Estimates, from a fitted model

# ML-estimated direct band gap [electron volts]
monoclinic HfLi2O3 (C2/c) is 5.77
Y3.6Sc0.4Ir3O12 is 0.50
P63/mmc (OH3SH3)3Bi2I9 is 2.40
monoclinic H6PtC4O6 (P21/c) is 4.32
cubic Na8ZrAs4 (Fd-3m) is 1.40
cubic AgBi2Cl7 (Fd-3m) is 3.46
La1.25Bi0.75S3 is 1.75
MgBi2S4 is 1.79
Na8TiSb4 is 1.09
BaRuBr5 is 1.29
BiTaS4 is 1.17
Ag0.96Li0.04Cl is 4.51
(CH3NH3)3Bi2Cl9 is 3.91
Sr2SF8 is 7.33
CsGdCl4 is 5.78
monoclinic ordered TlGaTe0.5S1.5 (C2/c) is 1.88